YAl12 exhibits an ML-estimated hardness of 3.8 GPa.